Approximate values: calculated results with some random noise added.

Density functional theory with approximate HSE06 hybrid DFT puts the bulk-to-interface segregation energy ΔE_seg (GaAs bulk reference) for an interstitial lithium impurity at the film-substrate interface of GaAs on Ge(001) (sheet concentration of 1.55×10¹⁴ atoms/cm²) at -0.3 eV.
Note that the approximate r2SCAN meta-GGA bulk-to-interface segregation energy ΔE_seg (GaAs bulk reference) for silicon sitting on aluminum or gallium sites where the Al₀.₅Ga₀.₅As layer meets the underlying GaAs(001) (sheet concentration of 0.78×10¹⁴ atoms/cm²) is about -0.07 eV.
Going by approximate r2SCAN meta-GGA, the energy change on moving the impurity from bulk silicon to the interface for Tl in place of Ge or Si at the interface of Si on Si0.75Ge0.25(001) (1.66×10¹⁴ per cm²) (remark: the alloy is an ordered stand-in) should be about -0.1 eV.
Applied to substitutional P on Ge or Si sites at the Si₀.₅Ge₀.₅/Si(111) interface (sheet concentration of 1.95×10¹⁴ atoms/cm²) (remark: the alloy is an ordered stand-in), approximate r2SCAN meta-GGA gives the bulk-to-interface segregation energy ΔE_seg (Si₀.₅Ge₀.₅ bulk reference) as -0.13 eV.
In this work, the bulk-to-interface segregation energy ΔE_seg (Al₀.₂₅Ga₀.₇₅N bulk reference) for boron sitting on aluminum or gallium sites where the Al₀.₂₅Ga₀.₇₅N layer meets the underlying GaN(0001) (sheet concentration of 0.71×10¹⁴ atoms/cm²) at the approximate r2SCAN meta-GGA level is 0.14 eV.
Using approximate r2SCAN meta-GGA, we find that the bulk-to-interface segregation energy ΔE_seg (In₀.₅Ga₀.₅As bulk reference) for Te in place of As or P at the interface of In0.5Ga0.5As on InP(001) (0.72×10¹⁴ per cm²) is 0.06 eV.
Going by approximate r2SCAN meta-GGA, the bulk-to-interface segregation energy ΔE_seg (In₀.₂₅Ga₀.₇₅As bulk reference) for Mg in place of Ga or In at the interface of In0.25Ga0.75As on GaAs(001) (0.78×10¹⁴ per cm²) should be 0.1 eV.
[approximate r2SCAN meta-GGA] The bulk-to-interface segregation energy ΔE_seg (In₀.₅Ga₀.₅As bulk reference) for an interfacial B impurity occupying the Al, Ga or In site in the In₀.₅Al₀.₅As-on-In₀.₅Ga₀.₅As(001) heterostructure (sheet concentration of 0.72×10¹⁴ atoms/cm²) is 0.0 eV.
Evaluating the bulk-to-interface segregation energy ΔE_seg (In₀.₂₅Ga₀.₇₅N bulk reference) for beryllium sitting on gallium or indium sites where the In₀.₂₅Ga₀.₇₅N layer meets the underlying GaN(0001) (sheet concentration of 2.85×10¹⁴ atoms/cm²) with approximate r2SCAN meta-GGA gives 0.07 eV.
Density functional theory with approximate r2SCAN meta-GGA puts the energy change on moving the impurity from bulk silicon to the interface for As substituting for Si at the interface between GaP and the Si(001) substrate (sheet concentration of 1.69×10¹⁴ atoms/cm²) at about -0.2 eV.
Turning to Se_N at the AlN/GaN(0001) interface (sheet concentration of 2.85×10¹⁴ atoms/cm²), the approximate HSE06 hybrid DFT bulk-to-interface segregation energy ΔE_seg (GaN bulk reference) amounts to about 0.01 eV.
Method: approximate r2SCAN meta-GGA; property: energy change on moving the impurity from bulk germanium to the interface; structure: F as an interstitial at the interface of Ge on Si(001) (0.84×10¹⁴ per cm²); value: 0.0 eV.
